Learned estimates of DFT results for materials that may not exist:

## IGZO glass (Zn:In:Ga = 58:24:18)
ML-DFT (r2SCAN) results
remark: a learned potential made the glass
static dielectric constant: 13.4

## amorphous Mo49Nb19W17Hf15 oxide
ML-DFT (r2SCAN) results
remark: a learned potential made the glass
static dielectric constant: 12.7